Compound	Theory	Remark	Estimated Tauc-plot optical bandgap [eV]
amorphous Ga₂₄Ti₆S₇₀ (at.%)	ML-r2SCAN with HSE06's shift	a learned potential made the glass; this method failed a lab check	1.7